These calculated values have been blurred a little, so none is exact

approximate HSE06 gives In on the Hf sublattice in the first coordination shell of one Cu atom in an interstitial position in baddeleyite-type HfO2 (remark: the host may rearrange around In_Hf–Cu_i(-2); the host may rearrange around In_Hf–Cu_i(-3); some electrons of In_Hf–Cu_i(-3) may be the host's own; a lower state of In_Hf–Cu_i(-3) may be missing) a CBM-referenced depth of ε(-2/-3) of 0.43 eV.
approximate HSE06 gives the Si_C-Si_C complex in 4H-SiC a +2/+1 charge-state transition energy above the VBM of 0.59 eV.